Estimated by a model fitted to DFT

When a film of Pbam Ti9Se2 (010) on Pm-3m NiAl (110) is calculated with surrogate r²SCAN+rVV10, the work of separation is 2.4 J/m².
When C2/m NbSb2(10-1) on Im-3m Li(100) is calculated with surrogate r²SCAN+rVV10, the work of separation is 1.9 J/m².
We ran surrogate r²SCAN+rVV10 on a film of Pm-3m HfRu (100) on Fm-3m CoSi2 (110) and found that its work of separation is 4.7 J/m².
We ran surrogate r²SCAN+rVV10 on a film of F-43m CdSe (110) on P21/c SrNb2O6 (010) and found that its work of separation is 0.5 J/m².
We ran surrogate r²SCAN+rVV10 on a film of Cmcm Hf3AlN (001) on Im-3m Nb (110) and found that its work of separation is 3.6 J/m².
We ran surrogate r²SCAN+rVV10 on Fm-3m BaF2(110) on Pbcn BiVO4(010) and found that its work of separation is 0.5 J/m².
We ran surrogate r²SCAN+rVV10 on a film of P21/c Co2Al9 (001) on Cmcm NiB (010) and found that its work of separation is 3.2 J/m².
We ran surrogate r²SCAN+rVV10 on a film of Cmcm ZrSi2 (021) on Cmcm ScGe (010) and found that its work of separation is 2 J/m².
When a film of Pnma Co2Si (100) on Pnma HfSi (001) is calculated with surrogate r²SCAN+rVV10, the work of separation is 5 J/m².
When a film of Fm-3m Rh (111) on I4/mmm Ba2ZrO4 (001) is calculated with surrogate r²SCAN+rVV10 (remark: this method failed a lab check: work of separation), the work of separation is 1.1 J/m².
We ran surrogate r²SCAN+rVV10 on a film of C2/m Ni3Sn4 (100) on Pnma Cs2S (100) (remark: this method failed a lab check: work of separation) and found that its work of separation is 0.7 J/m².
We ran surrogate r²SCAN+rVV10 on P63/mmc Zr2InN(0001) on I41/a SrZnF4(001) (remark: this method failed a lab check: work of separation) and found that its work of separation is 2.1 J/m².
We ran surrogate r²SCAN+rVV10 on a film of Im-3m K (110) on Pm-3m HoTl (110) and found that its work of separation is 0.8 J/m².
We ran surrogate r²SCAN+rVV10 on a film of I4/mcm Mo2B (001) on Pnma NdScO3 (001) (remark: this method failed a lab check: work of separation) and found that its work of separation is 2.3 J/m².
When a film of P-62m Pd2Si (0001) on Fm-3m Co (111) is calculated with surrogate r²SCAN+rVV10, the work of separation is 3.5 J/m².
We ran surrogate r²SCAN+rVV10 on a film of Pnma Bi2S3 (100) on F-43m ErAuSn (110) and found that its work of separation is 1.4 J/m².
When Pm-3m ThTe(110) on Im-3m W(110) is calculated with surrogate r²SCAN+rVV10, the work of separation is 3 J/m².
When a film of Cmcm CrB (111) on P4/mmm PdHg (101) is calculated with surrogate r²SCAN+rVV10, the work of separation is 2.5 J/m².
When I4/mmm VNi3(112) on Pm-3m ThRh3(111) is calculated with surrogate r²SCAN+rVV10, the work of separation is 4.3 J/m².
When P-6m2 MoC(10-10) on P63/mmc Dy(10-10) is calculated with surrogate r²SCAN+rVV10, the work of separation is 4.1 J/m².
We ran surrogate r²SCAN+rVV10 on a film of Fm-3m Al (111) on Pm-3m CuAu3 (111) and found that its work of separation is 2.9 J/m².
When a film of I-42d CaGeN2 (110) on R-3m B (10-11) is calculated with surrogate r²SCAN+rVV10, the work of separation is 2.9 J/m².
When a film of Pm-3m ScF3 (110) on Pm-3m PbTiO3 (100) is calculated with surrogate r²SCAN+rVV10, the work of separation is 1.2 J/m².
When a film of P-3m1 Ta2C (0001) on R-3m PtCoO2 (01-12) is calculated with surrogate r²SCAN+rVV10, the work of separation is 4.4 J/m².